# Approximate values from a learned model for materials that may not exist

ML-HSE06 predicts that monoclinic Li2Tl2ThS4 [C2/m] has an estimated energy gap of 2.65 eV. ML-r²SCAN gives tetragonal Y2MgMnSbPd2Pt2 [I4/mmm] an enthalpy of formation of -0.93 eV atom⁻¹. ML-r²SCAN predicts that tetragonal V10In3Fe24Co3 [P4/mmm] has a plasma frequency ωp of 2.63 eV. ML-r²SCAN gives tetragonal LiMg8Au6 [P-421m] a plasma frequency ωp of 5.53 eV.